Approximate values: calculated results with some random noise added.

In this work, the ε(1+/0) − Ev for Zn on Si's site next to interstitial Cr in diamond cubic Si (Fd-3m) at the approximate HSE06 hybrid DFT level is 0.68 eV.
For the Hf-Sc pair (Hf_Al–Sc_Al) in aluminum nitride (AlN), the ε(1+/0) − Ev expected from approximate PBE0 is about 4.98 eV.
Applied to C on N's site next to interstitial H in wurtzite AlN (P63mc), approximate PBE0 gives the ε(0/2-) − Ev as 5.14 eV.
Modelling the F-H pair (F_O–H_i) in magnesium oxide (MgO) with approximate HSE06 hybrid DFT, one finds that the ε(2+/0) − Ev is 3.7 eV.
[approximate HSE06 hybrid DFT] The ε(0/2-) − Ev for the Si-Si pair (Si_Hf–Si_Hf) in ordered Hf0.5Zr0.5O2 (Pc, ordered mixed crystal) (remark: some electrons of Si_Hf–Si_Hf(-2) may be the host's own) is 4.86 eV.
The predicted ε(2-/3-) − Ev for a calcium divacancy (V_Ca–V_Ca) in calcium fluoride (CaF2) (Fm-3m) (remark: the host may rearrange around v_Ca–v_Ca(-2); v_Ca–v_Ca(-3) may not be converged), using approximate HSE06 hybrid DFT, is 3.3 eV.
According to approximate r2SCAN meta-GGA, the ε(0/1-) − Ev for the F interstitial in alpha-quartz silica (remark: F_i can rearrange into a lower defect) equals 1.42 eV.
For an oxygen divacancy (V_O–V_O) in rhombohedral lanthanum aluminate (R-3c), the ε(4+/2+) − Ev at the approximate r2SCAN meta-GGA level of theory is about 1.92 eV.
The approximate HSE06 hybrid DFT value of the ε(0/2-) − Ev for the Ti-H pair (Ti_Hf–H_i) in ferroelectric orthorhombic hafnium oxide is about 3.96 eV.
